Estimates, from a fitted model

Columns: ML-estimated band gap [electronvolts]; ML-estimated highest optical phonon frequency [cm⁻¹]; ML-estimated thermal conductivity [W/(m K)]; ML-estimated bulk modulus [GPa]; ML-estimated Debye θ [kelvins]
Ba3Ta2ZnS9 (P-3m1, trigonal): 1.7 433 0.73 61 240
Ba3TeS3: 2.1 305 0.8 37 200
Al0.1Yb0.9Te: 1.4 178 1.2 44 180
K2AgGe3Se6: 1.8 291 0.63 20 170
Rb0.98Cs0.02EuGeS4: 1.7 425 1.2 26 200
ordered Rb1.5K0.5FeCl5: 2.1 329 1.1 18 190
NiC2S2N1.9P0.1: 2.5 2278 5.1 20 260
LaSrTlTe3: 1.7 145 0.79 28 150
Al0.7Ga0.63As0.3P0.37: 1.3 417 4.5 66 340
K7Ca2O6 (C2/c): 3.5 417 2.4 41 320
SnH5CI2.75Br0.25N2 (Amm2, orthorhombic): 1.5 2843 1.1 10 150
Zn0.3Hg0.7Se: 0.47 214 0.9 55 170
CaSi0.4Ge0.6SnO5: 4.7 943 2.1 120 450
NaBiCl3: 2.7 256 0.55 21 160
CsRb5Te3: 3.1 93.3 0.9 12 110
InTeRh: 0.50 202 3.6 100 240
AgCuGeSe3: 0.9 281 0.48 57 200
Zr0.27Sn0.73O2: 4.2 780 28 200 560
Cs4Cd0.8Hg0.2Pb3I12: 2.0 136 0.23 13 110
Ta2InNO5: 2.8 892 3.6 220 440
YTaTi2O8: 3.7 850 2.1 170 500
Sm2Cu0.92Fe0.08O4: 1.7 556 4.3 140 390
LaP3(PbO4)3: 4.4 1092 1.4 72 320
Hg0.01Ba2.99N2: 0.8 458 1.0 38 170
Mg2Se4Si: 3.0 449 1.7 51 280
Ba2Zn0.192Mg0.008B2S5.2: 3.5 979 1.0 33 240
Mg2PdO4: 2.1 658 8 150 550
Ba2.97Mg0.03Ti3B2Se12: 1.2 681 0.68 33 200
BaFe2S0.5Se2.5: 0.24 351 1.2 35 200
Dion–Jacobson RbLaNb2O7 (P4/mmm, tetragonal): 3.4 910 1.6 77 380
Al0.19Ga0.81As: 1.7 365 12 75 340
Hg2O4V: 2.6 895 1.5 65 200